Output of a DFT surrogate for possibly hypothetical materials:

Q: What does ML-r2SCAN+rVV10 give for the (1-10) surface of BaMgSiF (P-1) (from the bulk band edges)?
A: The valence band maximum below the vacuum level is 2.98 eV.

Task: estimate the ML-r2SCAN+rVV10 result for LiIn4F5 (I4/m).
Answer: electron effective mass 0.38 mₑ

Task: estimate the ML-r2SCAN result for the (112) MgSc$_3$Cr$_4$Ga$_8$Rh$_4$ surface (P4/nmm, #129).
Answer: r²SCAN adsorption energy of CH$_3$ 0.08 eV

Task: estimate the ML-r2SCAN result for the (101) surface of CaYAlHfO6 (P-1) (from the bulk band edges).
Answer: valence band maximum below the vacuum level 6.03 eV

Task: estimate the ML-r2SCAN+rVV10 with HSE06 band edges result for nitrogen replacing oxygen (N$_\text{O}$) in Pb$_2$O$_3$ (R-3, #148) (remark: further charges may be stable).
Answer: (0/+1) level relative to the valence band maximum 0.71 eV

Task: estimate the ML-RPBE result for the (213) Rh$_3$Ir surface (I4/mmm, #139).
Answer: RPBE E$_{ad}$(OH) 0.29 eV

Q: What does ML-HSE06 give for K3CeU2NiSeS6 (P-1)?
A: The estimated E$_{gap}$ is 1.14 eV.

Task: estimate the ML-r2SCAN+U and HSE06 result for CrZrO$_4$ (P1, #1).
Answer: ε(0) 28.6